Formula  Space group  Method  m_h [m₀]
NaCsCl4  I4_1md  ML-r2SCAN+rVV10  4
V3InAg2Ca2O12  Cc  ML-r2SCAN  10
ULaBa2S6  P2_1/c  ML-r2SCAN+rVV10  13
In3CuP2S2  Fmm2  ML-r2SCAN  0.7
Zr3PbBa4O12  I4mm  ML-r2SCAN  2.1
ZrNa2I4Br2  C2/m  ML-r2SCAN+rVV10  1.0
NaYBr4  P2/m  ML-r2SCAN+rVV10  1.7
ZnS2F2  P2/c  ML-r2SCAN+rVV10  1.9
Sr9Te2Se4Br6  I2_13  ML-r2SCAN+rVV10  2.8
InCu2(NO4)2(OH)·H2O  Cm  ML-r2SCAN  8
NaGdAs4O12  P21/c  ML-r2SCAN  14
C3H10SrCl2N2O4  P-1  ML-r2SCAN+rVV10  8
Mg2Sc2O5  R-3m  ML-r2SCAN+rVV10  2.3
Sr2(P2O4)2·7H2O  C2/c  ML-r2SCAN+rVV10  15
Rb2SrEuCl6  Pmn21  ML-r2SCAN+rVV10  45
PaFrF6  R-3m  ML-r2SCAN  5